- WTa₂Na₂S₆ (space group Cmc2₁): ML-r2SCAN electron effective mass along the c axis 0.6 m₀
- AuCoAg₄S₅ (space group Cmcm): ML-r2SCAN+U electron effective mass along the c axis 1.0 m₀